Machine-learning estimates, not calculations

At the ML-r2SCAN+rVV10 level, the β-gallia-type Al<sub>2</sub>O<sub>3</sub>(100)/Ca(111) interface (remark: this method failed a lab check: a work of adhesion's change between two substrates) shows an ideal work of separation of 0.5 J m⁻². At the ML-r2SCAN+rVV10 level, Pnma SrNbO3(100) on Fm-3m Al(110) shows an ideal work of separation of 1.9 J m⁻². At the ML-r2SCAN+rVV10 level, Fm-3m Th(110) on Pm-3m K3AuO(100) (remark: this method failed a lab check: work of separation) shows an ideal work of separation of 1.5 J m⁻². At the ML-r2SCAN+rVV10 level, a Ni<sub>3</sub>S<sub>2</sub>(10-11) (R32)/TbMg(110) (Pm-3m) junction shows an ideal work of separation of 2.7 J m⁻². At the ML-r2SCAN+rVV10 level, Pnma Ru2Si(001) on Fm-3m LaS(100) shows an ideal work of separation of 2.4 J m⁻². At the ML-r2SCAN+rVV10 level, a BeO<sub>2</sub>H<sub>2</sub>(101) (P2<sub>1</sub>2<sub>1</sub>2<sub>1</sub>)/Mg<sub>3</sub>Sb<sub>2</sub>(10-11) (P-3m1) junction shows an ideal work of separation of 0.6 J m⁻². According to ML-r2SCAN+rVV10, the MgB<sub>2</sub>(10−11)/Sb(0001) interface (remark: this method has passed no lab check, and failed one on pairs that react) has an ideal work of separation of 0.9 J m⁻². According to ML-r2SCAN+rVV10, a Ta<sub>2</sub>GaC(0001) (P6<sub>3</sub>/mmc)/AcH<sub>2</sub>(111) (Fm-3m) junction has an ideal work of separation of 2.3 J m⁻². According to ML-r2SCAN+rVV10, a Cs<sub>2</sub>O(0001) (R-3m)/Na<sub>2</sub>PtO<sub>2</sub>(011) (Immm) junction has an ideal work of separation of 0.2 J m⁻². According to ML-r2SCAN+rVV10, P4/mmm CuAu(101) on Pbcn AlTaO4(001) (remark: this method failed a lab check: work of separation) has an ideal work of separation of 1 J m⁻². At the ML-r2SCAN+rVV10 level, a ZrNi<sub>3</sub>(0001) (P6<sub>3</sub>/mmc)/MgAl<sub>2</sub>Se<sub>4</sub>(0001) (R-3m) junction (remark: this method failed a lab check: work of separation) shows an ideal work of separation of 0.7 J m⁻². At the ML-r2SCAN+rVV10 level, a Ti<sub>3</sub>Al(0001) (P6<sub>3</sub>/mmc)/Co<sub>2</sub>FeAl(110) (Fm-3m) junction shows an ideal work of separation of 4.6 J m⁻². At the ML-r2SCAN+rVV10 level, the TiSi-terminated Ti<sub>5</sub>Si<sub>3</sub>(10−11)/Au(111) interface (remark: this method has passed no lab check, and failed one on pairs that react) shows an ideal work of separation of 3.1 J m⁻². According to ML-r2SCAN+rVV10, a NiSb<sub>2</sub>(101) (Pnnm)/MgSe<sub>2</sub>(110) (Pa-3) junction (remark: this method failed a lab check: work of separation) has an ideal work of separation of 0.7 J m⁻². At the ML-r2SCAN+rVV10 level, P6/mmm YB2(10-11) on Pnma HfSi(110) shows an ideal work of separation of 2.7 J m⁻². At the ML-r2SCAN+rVV10 level, P-43m Cu3TaS4(110) on Pm-3m SrTiO3(110) shows an ideal work of separation of 0.9 J m⁻². According to ML-r2SCAN+rVV10, a Hf<sub>5</sub>Ge<sub>3</sub>(0001) (P6<sub>3</sub>/mcm)/InSe(0001) (P-6m2) junction (remark: this method failed a lab check: work of separation) has an ideal work of separation of 2 J m⁻². At the ML-r2SCAN+rVV10 level, a Ba<sub>3</sub>SnO(100) (Pm-3m)/Au(111) (Fm-3m) junction shows an ideal work of separation of 1.9 J m⁻². According to ML-r2SCAN+rVV10, a Hf<sub>2</sub>Ge(101) (I4/mcm)/RbPrSe<sub>2</sub>(10-14) (R-3m) junction (remark: this method failed a lab check: work of separation) has an ideal work of separation of 1.1 J m⁻². At the ML-r2SCAN+rVV10 level, a Pd<sub>3</sub>Sn(100) (Pm-3m)/In<sub>4</sub>Se<sub>3</sub>(100) (Pnnm) junction (remark: this method failed a lab check: work of separation) shows an ideal work of separation of 2.2 J m⁻². According to ML-r2SCAN+rVV10, AgMg(110) on Ni2B(101) (CuAl2 structure) (remark: this method has passed no lab check, and failed one on pairs that react) has an ideal work of separation of 3 J m⁻². According to ML-r2SCAN+rVV10, a TiTc(110) (Pm-3m)/CaCd<sub>2</sub>P<sub>2</sub>(10-11) (P-3m1) junction (remark: this method failed a lab check: work of separation) has an ideal work of separation of 2.6 J m⁻². At the ML-r2SCAN+rVV10 level, an YbHg(111) (Pm-3m)/CaMg<sub>2</sub>As<sub>2</sub>(10-11) (P-3m1) junction (remark: this method failed a lab check: work of separation) shows an ideal work of separation of 1.1 J m⁻². According to ML-r2SCAN+rVV10, a FePt(001) (P4/mmm)/XeF<sub>4</sub>(10-2) (P2<sub>1</sub>/c) junction (remark: this method failed a lab check: work of separation) has an ideal work of separation of 5.1 J m⁻². At the ML-r2SCAN+rVV10 level, a B<sub>4</sub>C(010) (Cm)/BaAgP(10-10) (P6<sub>3</sub>/mmc) junction shows an ideal work of separation of 1.6 J m⁻². At the ML-r2SCAN+rVV10 level, Pt(001) on TaN-ended Ta2N(11−21) (ε-Fe2N structure) (remark: this method has passed no lab check, and failed one on pairs that react) shows an ideal work of separation of 5.4 J m⁻². At the ML-r2SCAN+rVV10 level, a FeNi<sub>3</sub>(100) (Pm-3m)/Nb<sub>21</sub>S<sub>8</sub>(100) (I4/m) junction shows an ideal work of separation of 4.1 J m⁻². According to ML-r2SCAN+rVV10, a RuB<sub>2</sub>(100) (Pmmn)/Pt<sub>2</sub>Si(101) (I4/mmm) junction has an ideal work of separation of 3.1 J m⁻². At the ML-r2SCAN+rVV10 level, a C(0001) (P6<sub>3</sub>/mmc)/Re(0001) (P6<sub>3</sub>/mmc) junction shows an ideal work of separation of 0.7 J m⁻². At the ML-r2SCAN+rVV10 level, an InAs(110) (F-43m)/GaN(0001)A (P6<sub>3</sub>mc) junction shows an ideal work of separation of 1.3 J m⁻². At the ML-r2SCAN+rVV10 level, Tl(0001) on Al2O3(100) (β-gallia structure) (remark: this method failed a lab check: a work of adhesion's change between two substrates) shows an ideal work of separation of 0.5 J m⁻². According to ML-r2SCAN+rVV10, a TiGe<sub>2</sub>(001) (Fddd)/SrCaSn(001) (Pnma) junction (remark: this method failed a lab check: work of separation) has an ideal work of separation of 1.5 J m⁻².